Estimated by a model fitted to DFT

compound	case	theory	remark	result
4H-SiC	Ag substituting for Si paired with Al in place of one Si atom	ML-HSE06	shallow levels aren't counted	E_C − ε(-1/-2) 1.82 eV
B1 MgO	nearest-neighbor pair of a H_i interstitial and Sn at a Mg site	surrogate HSE06	shallow levels aren't counted	distance of the +3/+1 level below the conduction band 3.12 eV
α-Al2O3	1NN complex of one Sr atom in place of a host Al atom with Zn on the Al sublattice	ML-predicted HSE06	shallow levels aren't counted	+2/+1 thermodynamic level below the CBM 7.7 eV
monoclinic HfO2	F_i-Li_i complex	ML-predicted HSE06	shallow levels aren't counted	transition level below conduction band (+1/0) 4.65 eV
monoclinic ZrO2	N on the O sublattice directly beside interstitial Mn	estimated HSE06	shallow levels aren't counted	E_C − ε(-1/-2) 0.41 eV
zinc-blende GaP	Sn on the Ga sublattice as a nearest neighbour of Sn at a site normally held by Ga	ML-predicted HSE06	shallow levels aren't counted	transition level below conduction band (+2/+1) 0.01 eV
bulk hexagonal BN	one Fe atom in an interstitial position in the first coordination shell of an extra Be atom between lattice sites	estimated HSE06	shallow levels aren't counted	charge transition level (0/-1) below the conduction band minimum 0.46 eV
orthorhombic Si2N2O	one Al atom in place of a host Si atom paired with Ge occupying one Si site at nearest-neighbour distance	ML-HSE06	shallow levels aren't counted	depth of the 0/-1 level below the CBM 5.77 eV